Properties predicted by machine learning for real and hypothetical materials (not simulated directly):

With ML-r²SCAN with HSE06 band edges, we obtain for Si(001) with a VZn₃ overlayer, with Sn segregation (remark: this method failed a lab check) an electron barrier of 0.48 eV.

With ML-r²SCAN+rVV10, we obtain for Co₂GeBr₆ in C2/m (remark: without LO-TO splitting) a highest zone-center phonon of 224 cm⁻¹.

Calculations on the (100) surface of Ra2PO2N2H in Pnma (from the bulk band edges) with ML-DFT (r2SCAN) yield an ionization energy of 3.40 eV.

Calculations on La₂ScRu₄Sb₃ in P-4m2 with ML-DFT (r2SCAN) yield a bulk modulus of 125 GPa.